Machine-learning estimates, not calculations

Cmcm ZrSi2(001) on C2/c Bi2Ti4O11(100)
functional: ML-r2SCAN+rVV10
remark: this method failed a lab check: work of separation
work of separation (WoS): 0.95 J m-2

Pm-3m ZrRh<sub>3</sub>(100) covered by Fm-3m LaSe(100)
functional: ML-r2SCAN+rVV10
work of separation (WoS): 2.79 J m-2

Fm-3m PtSn<sub>2</sub>(110) covered by Fd-3m YIr<sub>2</sub>(110)
functional: ML-r2SCAN+rVV10
work of separation (WoS): 2.91 J m-2

Pm-3m RuAl(110) on P63/mmc NiSb(10-11)
functional: ML-r2SCAN+rVV10
work of separation (WoS): 2.89 J m-2

P-6m2 NbN(10-10) on P-421c Pd4Se(110)
functional: ML-r2SCAN+rVV10
work of separation (WoS): 2.23 J m-2

Cmcm TiSi2(021) on Pm-3n Nb3Sn(110)
functional: ML-r2SCAN+rVV10
work of separation (WoS): 4.31 J m-2

Li(110) deposited on fluorite-structured CeO<sub>2</sub>(110)
functional: ML-r2SCAN+rVV10
remark: this method failed a lab check: a work of adhesion's change between two substrates
interfacial cleavage energy: 2.32 J m-2

R-3m Y<sub>2</sub>C(0001) covered by I4<sub>1</sub>/amd YSi<sub>2</sub>(101)
functional: ML-r2SCAN+rVV10
work of separation (WoS): 2.63 J m-2

Fm-3m PbS(100) covered by Fm-3m Ni(111)
functional: ML-r2SCAN+rVV10
remark: this method failed a lab check: work of separation
work of separation (WoS): 2.01 J m-2

P63/mmc V2AlC(0001) on Fm-3m LiH(100)
functional: ML-r2SCAN+rVV10
remark: this method failed a lab check: work of separation
work of separation (WoS): 1.61 J m-2

Pm-3m CoAl(110) covered by Fm-3m CoSi<sub>2</sub>(110)
functional: ML-r2SCAN+rVV10
work of separation (WoS): 3.77 J m-2

P-3m1 BaMg<sub>2</sub>P<sub>2</sub>(0001) covered by Immm Li<sub>2</sub>PdO<sub>2</sub>(001)
functional: ML-r2SCAN+rVV10
work of separation (WoS): 1.3 J m-2

P4/nmm BaHI(001) on P3121 GeO2(10-11)
functional: ML-r2SCAN+rVV10
work of separation (WoS): 0.4 J m-2

La(001) deposited on Si-ended A15-structured V<sub>3</sub>Si(111)
functional: ML-r2SCAN+rVV10
remark: this method has passed no lab check, and failed one on pairs that react
interfacial cleavage energy: 2.79 J m-2

Pnma CuSbS<sub>2</sub>(001) covered by P6<sub>3</sub>mc ZnS(10-10)
functional: ML-r2SCAN+rVV10
work of separation (WoS): 0.61 J m-2

P4<sub>3</sub>2<sub>1</sub>2 Cu<sub>2</sub>S(101) covered by I4/mcm Co<sub>2</sub>B(101)
functional: ML-r2SCAN+rVV10
remark: this method failed a lab check: work of separation
work of separation (WoS): 2.52 J m-2